ML-HSE06 with spin–orbit coupling gives GaAs0.75Sb0.25/Al0.25Ga0.75As on GaAs(001) (remark: this method failed a lab check) a VBO (GaAs0.75Sb0.25 relative to Al0.25Ga0.75As) of 0.54 eV.
ML-DFT (r2SCAN) predicts that a pair of Ga_Sm and Sm_Ga antisite defects in orthorhombic perovskite SmGaO3 (charge: 0) has a close anti-site pair energy of 3.82 eV.
ML-r2SCAN+rVV10 gives phosphorus zinc gallium oxide glass (Zn/(P+Zn+Ga) = 0.31, Ga/(P+Zn+Ga) = 0.2) (remark: a learned potential made the glass) a ρ of 3.54 g cm⁻³.
ML-hybrid DFT (HSE06) gives the (031) facet of SbN2F5 (Immm, #71) (from the bulk band edges) a valence band maximum below the vacuum level of 10.94 eV.
ML-DFT (r2SCAN) predicts that Sr2WSeN4O2 (P-1, #2) has a total (electronic + ionic) dielectric constant of 11.6.
ML-DFT (r2SCAN) predicts that the (11-20) surface of TiNi4Pt (P-62c) has a work function Φ of 4.42 eV.
ML-DFT (r2SCAN) gives Pd2InF7 (P21/c, #14) a predicted band gap of 1.50 eV.
ML-r2SCAN+U+rVV10 and HSE06 gives Sn(SO4)2 (P-3m1, #164) a total (electronic + ionic) dielectric constant of 6.20.
ML-r2SCAN+U gives BaMo(AsO4)2 (P-3) a K_0 of 44.1 GPa.
ML-DFT (r2SCAN) predicts that a neutral Sr vacancy defect in scheelite-type SrCrO4 (μ_Sr at the Sr-rich limit) has a defect formation enthalpy ΔH_f of 11.68 eV.
ML-DFT (r2SCAN) predicts that the (001) facet of TiIn2Sn (P4/mmm, #123) has a work function Φ of 4.15 eV.
ML-DFT (r2SCAN) gives Nb16CrAl7C8 (P-6m2, #187) a plasma frequency of 2.57 eV.
ML-r2SCAN+U gives Ge3MoF9 (Cc, #9) a K_0 of 10.7 GPa.
ML-r2SCAN+rVV10 gives the (001) facet of Rb2ErBr5 (I-4m2, #119) a surface energy σ of 0.20 J m-2.
ML-DFT (r2SCAN) predicts that the (001) facet of GaRhF6 (P41, #76) has a valence band maximum below the vacuum level of 7.96 eV.
ML-r2SCAN+rVV10 gives Sr3CaSe4 (Cmmm) (remark: without LO-TO splitting) an ω_max(Γ) of 203 cm^-1.
ML-DFT (r2SCAN) gives the (021) facet of Hf3KO (Cmcm, #63) a surface energy σ of 0.80 J m-2.
ML-r2SCAN+rVV10 gives Se-Te-Si glass (38 at.% Te and 13 at.% Si, balance Se) (remark: a learned potential made the glass) a Young's modulus of 14.9 GPa.
ML-r2SCAN+rVV10 gives Co(HSeO3)2·2H2O (P21/c, #14) (remark: without LO-TO splitting) an ω_max(Γ) of 3517 cm^-1.
ML-DD-RSH-CAM gives a P vacancy defect in InAlP2 (P-4m2, #115) (remark: further charges may be stable) a trap level E_t − E_v (1+/0) of 1.67 eV.
ML-r2SCAN+rVV10 with HSE06 band edges gives the ThO2(111) (fluorite type)–Sb(0001) interface an electron barrier height of 3.39 eV.
ML-r2SCAN+rVV10 predicts that Hf2Ta4TiMo2 (Pm, #6) has a G of 57 GPa.
ML-DFT (r2SCAN) predicts that RbLi6Lu2UCdO12 (P-1) has an average electron effective mass of 21.3 m₀.
ML-DFT (r2SCAN) gives crystalline Nb3ZrN4 on top of SiO2 (remark: a learned potential made the glass) a rigid work of separation of 0.69 J m-2.